1. PtRhO2 (10-11) in P6_3/mmc, hexagonal: ML-r²SCAN surface energy γ 1.58 J/m^2
2. NiAuTe (210) in Pnma, orthorhombic: ML-r2SCAN+rVV10 surface energy γ 0.63 J/m^2
3. MoTeO6 (10-11) in R-3, rhombohedral: ML-r²SCAN surface energy γ 0.94 J/m^2
4. LiCaBi in P-6m2, (10-13) surface: ML-r²SCAN surface energy γ 0.68 J/m^2
5. Ba2GeS2Se2 in P21/m, (101) surface: ML-r2SCAN+rVV10 surface energy γ 0.42 J/m^2
6. Au4Cd3 in Cmcm, (021) surface: ML-r²SCAN surface energy γ 0.79 J/m^2
7. CeGeO (0001) in R-3m, rhombohedral: ML-r²SCAN surface energy γ 0.89 J/m^2
8. ordered BaAg2Sb0.5As1.5 (001) in P-4m2, tetragonal: ML-r²SCAN surface energy γ 0.67 J/m^2
9. Ca12Cu8Mo3Ru in P-1, (-111) surface: ML-r²SCAN surface energy γ 0.68 J/m^2
10. CsSiTe2 (203) in P4_2/nmc, tetragonal: ML-r2SCAN+rVV10 surface energy γ 0.23 J/m^2
11. HfTe2 in I4/mcm, (001) surface: ML-r2SCAN+rVV10 surface energy γ 0.28 J/m^2
12. Sr2Zn3As2O2 (101) in I4/mmm, tetragonal: ML-r²SCAN surface energy γ 0.80 J/m^2
13. Fr3K14Ti7AlF48 (0001) in P-3m1, trigonal: ML-r²SCAN surface energy γ 0.17 J/m^2
14. La4GeC3N2 (201) in C2/m, monoclinic: ML-r²SCAN surface energy γ 0.82 J/m^2
15. YTa5C6 in C2/m, (131) surface: ML-r²SCAN surface energy γ 1.47 J/m^2
16. Li7CuCl8 (21-30) in P312, trigonal: ML-r²SCAN surface energy γ 0.25 J/m^2